CdSe0.75Te0.25/Zn0.375Mg0.625Te, (001) orientation, at the in-plane lattice constant of CdTe | ML-HSE06 + spin-orbit coupling (remark: this method failed a lab check) | electron barrier from the first layer into the second: 1.28 eV
NaAc5S8 (sodium actinium sulfide) [F222] | ML-hybrid DFT (HSE06) | electronic permittivity: 5.30
β-Al1.25Ga0.75O3/β-Al0.75Ga1.25O3, (010) orientation, at the in-plane lattice constant of β-Al0.5Ga1.5O3 | an ML model of a dielectric-dependent hybrid + spin-orbit coupling (remark: this method failed a lab check) | electron barrier from the first layer into the second: -0.54 eV
TiGe2 deposited on 4H-SiC(0001) | ML-DFT (r2SCAN) | interface energy: 1.65 J/m²
Rb4Ga2O5 (rubidium gallium oxide) [Cm] | ML-DFT (r2SCAN) | mean electron mass: 0.41 m_e
Mn2Al3Zn2Te2Rh2 [P-3m1] | ML-hybrid DFT (HSE06) | estimated band gap: 0.00 eV
ScAsS4 [I41/amd], Si on the As site | ML-hybrid DFT (HSE06) (remark: further charges may be stable) | transition level above valence band (0/-1): 0.34 eV
CrSi deposited on c-BN(110) | ML-DFT (r2SCAN) | interface energy: 4.04 J/m²
Sr2Ca2Mg4NiP4N2 [P-3m1], temperature: 300 | ML-DFT (r2SCAN) | mean lattice thermal conductivity with one isotope of each element at 300 K by the Boltzmann equation in r2SCAN: 5.3 W/(m K)
Cs4InSn2Bi intermetallic [C2/c] | ML-hybrid DFT (HSE06) | electronic permittivity: 7.98
VBe12 [I4/mmm], neutral V vacancy, V-rich | ML-DFT (r2SCAN) | defect formation energy: 3.44 eV
Ag2CdSnSeS3 [Cm] | ML-hybrid DFT (HSE06) | estimated band gap: 1.12 eV
Y3Ge5 on CdTe(001) | ML-r²SCAN with HSE06 band edges (remark: this method failed a lab check) | electron barrier: 0.13 eV
P63mc BeO(10-10) on I-42d CuBS2(101) | ML-r²SCAN+rVV10 (remark: this method failed a lab check) | work of separation: 0.65 J/m²
Ta4Mo3Rh intermetallic [P-6m2] | ML-DFT (r2SCAN) | bulk modulus: 245 GPa
Na2AgPS4 (110) [I-42m] | ML-r²SCAN+rVV10 | surface energy: 0.41 J/m2